| Formula | Symmetry | Theory | Mean longitudinal polar phonon [meV] |
|---|---|---|---|
| Cl4 Hg1 Na2 | Pnma, #62 | ML-r2SCAN meta-GGA | 23 |